Neural-network predictions for materials that may not exist:

crystal	space group	theory	remark	result
junction between Al0.875Ga0.125As0.8125P0.1875 and AlxGa1−xAs (x = 0.1875), (001) orientation, at the in-plane lattice constant of InP	-	ML-HSE06 with spin–orbit coupling	this method failed a lab check	valence-band edge of Al0.875Ga0.125As0.8125P0.1875 above that of Al0.1875Ga0.8125As -0.42 eV
Tl (0001)/corundum-type In2O3 (0001) interface	-	ML-r2SCAN+rVV10 with HSE06 band edges	-	Schottky barrier Φ_n -0.26 eV
MoY2O6	P42/mnm, no. 136	ML-DFT-r2SCAN	without LO-TO splitting	ω_max(Γ) 810 cm-1
CoNb on a HfSiO4 substrate	-	ML-DFT-r2SCAN	a learned potential made the glass	work of adhesion W_ad for rigid separation 1.81 J m-2
a-Zr0.76Te0.24O2	-	ML-r2SCAN+rVV10	a learned potential made the glass	E 102 GPa
amorphous Ga15As23Ge8Se54	-	ML-r2SCAN with HSE06's shift	a learned potential made the glass; this method failed a lab check	estimated E_g (Tauc) 1.45 eV
a-HfSiZrOxNy (Hf:Si:Zr = 43:32:25, O:N = 95:5)	-	ML-DFT-r2SCAN	a learned potential made the glass	static dielectric constant 14.1
monolayer GaSe on Ru(0001)	-	ML-r2SCAN+rVV10 with HSE06 band edges	this method failed a lab check	Schottky barrier Φ_n 0.90 eV